These calculated values have been blurred a little, so none is exact.

The short answer is that the approximate r²SCAN highest transition-state energy among solute hops for V_{Nb}-mediated W_{Nb} diffusion in bcc columbium is about 1.7 eV.
In approximate r²SCAN, the unrelaxed interfacial separation energy per unit area associated with a BiTi/a-HfO2 gate stack (remark: a learned potential made the glass) is 1.42 J m⁻².
For Sb in place of As at the interface of AlAs on GaAs(001) (0.78×10¹⁴ per cm²), approximate r²SCAN gives the band offset shift (AlAs − GaAs) as 0.02 eV.
Approximate r²SCAN solute-vacancy binding energy (positive = attractive) for V_{Nb}-mediated In_{Nb} diffusion in bcc columbium: about 0.40 eV.
The approximate r²SCAN segregation energy from bulk Ge for O as an interstitial at the interface of Ge on Si(001) (1.69×10¹⁴ per cm²) (remark: a nearly equal site gives another shift) is -1.7 eV.
As for the VSe2–1L-PtS2 interface (remark: this method failed a lab check: a barrier's change between two contacts, against spectra), the n-type barrier height with approximate r2SCAN+rVV10 with HSE06 band edges comes out at about 1.0 eV.
Next is PtSeS on HfSSe (remark: this method failed a lab check: barrier for holes), where approximate r2SCAN+rVV10 with HSE06 band edges puts the valence band discontinuity ΔEv (positive if higher in the bottom layer) at about 0.6 eV.
